Estimated by a model fitted to DFT

We ran surrogate r2SCAN+rVV10 on LaPd$_3$(110) deposited on SrIn$_2$P$_2$(10-10) (remark: this method failed a lab check: work of separation) and found that its interface separation energy is 1.78 J/m².
When ZrS$_2$(0001) deposited on tetragonal HfO$_2$(101) is calculated with surrogate r2SCAN+rVV10, the interface separation energy is 0.48 J/m².
When Nb$_4$O$_5$(100) deposited on Co$_2$MnAl(110) is calculated with surrogate r2SCAN+rVV10, the interface separation energy is 3.37 J/m².
When Al(111) deposited on MnO$_2$(110) is calculated with surrogate r2SCAN+rVV10 (remark: this method failed a lab check: work of separation), the interface separation energy is 2.5 J/m².
When Nb$_5$Se$_4$(100) deposited on Al(100) is calculated with surrogate r2SCAN+rVV10, the interface separation energy is 0.63 J/m².
We ran surrogate r2SCAN+rVV10 on Bi$_4$Se$_3$(0001) deposited on TaS$_2$(0001) and found that its interface separation energy is 0.48 J/m².
We ran surrogate r2SCAN+rVV10 on I-42d AgGaSe2(110) on I-42d CuInS2(101) and found that its interface separation energy is 0.44 J/m².
When PdGa(100) deposited on Rh(110) is calculated with surrogate r2SCAN+rVV10, the interface separation energy is 3.7 J/m².